formula, theory, unrelaxed work of separation [J/m²]
monolayer SnSe2 on Ta(111), ML-r2SCAN+rVV10, 7.43
monolayer phosphorene on Sn(101), ML-r2SCAN+rVV10, 0.45
monolayer WS2 on TiN(100), ML-r2SCAN+rVV10, 0.66
single-layer GaTe in contact with Ru (10-11), ML-r2SCAN+rVV10, 1.46